# Surrogate-model predictions for real and hypothetical materials (not calculations)

[ML-DFT (r2SCAN)] Y3Mn2Fe7 (R-3m, #166), one iron and one manganese atom with their lattice sites swapped, charge: 0: close anti-site pair energy = 0.0 eV
[ML-DFT (r2SCAN)] NiSn4 (Ccce, #68), one nickel and one tin atom with their lattice sites swapped, charge: 0: close anti-site pair energy = 1.9 eV
[ML-DFT (r2SCAN)] La2NiGa3 (P-62m, #189), one nickel and one gallium atom with their lattice sites swapped, charge: 0: close anti-site pair energy = 0.7 eV
[ML-DFT (r2SCAN)] LaMg2Bi (Cmcm, #63), one bismuth and one magnesium atom with their lattice sites swapped, charge: 0: close anti-site pair energy = 1.8 eV
[ML-DFT (r2SCAN)] K2Pd2UTe4 (C2/m, #12), one uranium and one palladium atom with their lattice sites swapped, charge: 0: close anti-site pair energy = 2.0 eV
[ML-DFT (r2SCAN)] Mg2Co5GaB2 (P4/mbm, #127), one cobalt and one boron atom with their lattice sites swapped, charge: 0: close anti-site pair energy = 1.7 eV
[ML-DFT (r2SCAN)] Ti2SnP2Pd7Au (Cmcm), Pd and Ti on each other's sites, charge: 0: close anti-site pair energy = 1.0 eV
[ML-DFT (r2SCAN)] Fe2CoSb12Ir2Rh (P63/mmc), Sb and Co on each other's sites, charge: 0: close anti-site pair energy = 3.5 eV
[ML-r²SCAN+rVV10] Bi2Se2S (R-3m, #166), one sulfur and one selenium atom with their lattice sites swapped, charge: 0: close anti-site pair energy = 0.1 eV
[ML-r²SCAN+U] BaYBi2O5 (P4/mmm, #123), one bismuth and one yttrium atom with their lattice sites swapped, charge: 0: close anti-site pair energy = 1.0 eV
[ML-DFT (r2SCAN)] Ba5V2In4CuO17 (P-1, #2), one copper and one barium atom with their lattice sites swapped, charge: 0: close anti-site pair energy = 2.1 eV
[ML-DFT (r2SCAN)] Ti4TaNbO13 (P2/m, #10), one titanium and one tantalum atom with their lattice sites swapped, charge: 0: close anti-site pair energy = 0.0 eV
[ML-DFT (r2SCAN)] Pb2MnAs (P21/m, #11), one manganese and one lead atom with their lattice sites swapped, charge: 0: close anti-site pair energy = 1.3 eV
[ML-DFT (r2SCAN)] Gd2AlO3N (I4mm), Al and Gd on each other's sites, charge: 0: close anti-site pair energy = 4.0 eV
[ML-DFT (r2SCAN)] ordered Sn0.5Ge0.5As (I-42d, #122), one germanium and one arsenic atom with their lattice sites swapped, charge: 0: close anti-site pair energy = 0.5 eV
[ML-DFT (r2SCAN)] Ba5CaO6 (C2/m, #12), one calcium and one barium atom with their lattice sites swapped, charge: 0: close anti-site pair energy = -0.2 eV
[ML-DFT (r2SCAN)] Ir2MnAl (Fm-3m, #225), one aluminum and one manganese atom with their lattice sites swapped, charge: 0: close anti-site pair energy = 0.2 eV
[ML-r²SCAN+rVV10] BeSiMo3As6 (I-42d), Be and Si on each other's sites, charge: 0: close anti-site pair energy = 0.4 eV
[ML-DFT (r2SCAN)] Th10Sn2Te3S8 (I4/m), S and Th on each other's sites, charge: 0: close anti-site pair energy = 5.1 eV
[ML-DFT (r2SCAN)] YbPt (Pnma, #62), one platinum and one ytterbium atom with their lattice sites swapped, charge: 0: close anti-site pair energy = 4.2 eV
[ML-DFT (r2SCAN)] W6OsPt (P4/ncc, #130), one tungsten and one osmium atom with their lattice sites swapped, charge: 0: close anti-site pair energy = -0.1 eV
[ML-DFT (r2SCAN)] BiAuS2 (C2/c, #15), one gold and one bismuth atom with their lattice sites swapped, charge: 0: close anti-site pair energy = 1.1 eV
[ML-r²SCAN+rVV10] Rb2FeSe2 (Ibam, #72), one iron and one rubidium atom with their lattice sites swapped, charge: 0: close anti-site pair energy = 3.3 eV
[ML-DFT (r2SCAN)] Ba2PdZn4Al3 (P-4m2, #115), one aluminum and one zinc atom with their lattice sites swapped, charge: 0: close anti-site pair energy = -0.2 eV
[ML-r²SCAN+rVV10] Cs3Bi2Cl9 (cesium nonachlorodibismuthate) (P-3m1, #164), one bismuth and one cesium atom with their lattice sites swapped, charge: 0: close anti-site pair energy = 2.9 eV
[ML-DFT (r2SCAN)] Bi7GaSi8O28 (C2, #5), one bismuth and one silicon atom with their lattice sites swapped, charge: 0: close anti-site pair energy = 2.3 eV
[ML-DFT (r2SCAN)] SrI4O11 (P6322, #182), one strontium and one iodine atom with their lattice sites swapped, charge: 0: close anti-site pair energy = 2.5 eV
[ML-DFT (r2SCAN)] TlTbZnTe3 (P1, #1), one zinc and one thallium atom with their lattice sites swapped, charge: 0: close anti-site pair energy = 1.6 eV
[ML-DFT (r2SCAN)] Bi2MoO6 (Aea2, #41), one bismuth and one molybdenum atom with their lattice sites swapped, charge: 0: close anti-site pair energy = 2.0 eV
[ML-DFT (r2SCAN)] Sr3Cr3Ni6P7 (P4/mmm, #123), one phosphorus and one chromium atom with their lattice sites swapped, charge: 0: close anti-site pair energy = 2.9 eV
[ML-DFT (r2SCAN)] NbSn2 (P6222, #180), one niobium and one tin atom with their lattice sites swapped, charge: 0: close anti-site pair energy = 2.8 eV
[ML-DFT (r2SCAN)] Zr2AlC (P63/mmc, #194), one aluminum and one zirconium atom with their lattice sites swapped, charge: 0: close anti-site pair energy = 3.4 eV